Estimates, from a fitted model

For each compound: ML-estimated bandgap [electron-volts]; ML-estimated modulus of compression [GPa]; ML-estimated highest Γ-point phonon frequency [wavenumbers]; ML-estimated static dielectric constant
Sb2Sn3Te6 0.35 34 150 161
As0.08P0.92 0.46 26 500 12.2
TaIn0.9Co0.1O4 4.21 210 850 23.4
As2O5Sb 3.72 22 850 11.0
Bi3Nb2O22Rh3Se4 2.12 67 870 30.1
SbS0.1Se0.9I 1.65 21 250 54
rhombohedral CuGeS3 [R-3, rhombohedral] 1.95 36 430 9.6
DyRbSe2 3.05 40 180 10.8
CuMg2Se3 1.70 58 280 11.4
Na3V0.9Fe0.1Se4 1.52 23 340 11.6
As14MgPb 0.81 44 310 27.8
AgLa5S8 2.51 71 330 18.2
EuHgPbS4 1.64 49 330 23.3
Li3O4RbSi 6.79 62 980 7.5
CdFe0.15Cr1.85O4 2.50 200 670 10.6
Au2Cl9Cs3 2.22 11 340 5.2